Task: estimate the ML-r2SCAN on a learned potential's paths result for aluminum interstitial migration in AlRu (Pm-3m) (path: the easiest).
Answer: activation energy for migration 0.41 eV

Q: What does ML-r2SCAN meta-GGA give for a-B28Co35Fe17Si20 (remark: a learned potential made the glass; the modulus is about 15% above a fully relaxed glass's)?
A: The elastic modulus (E) is 207 GPa.

Task: estimate the ML-r2SCAN meta-GGA result for the interface between SbTl and a-ZrO2 (remark: a learned potential made the glass).
Answer: ideal work of separation with unrelaxed surfaces 0.26 J m⁻²

Task: estimate the ML-r2SCAN+rVV10 result for AuBi3Sn2 (R3m).
Answer: predicted Eg 0.00 eV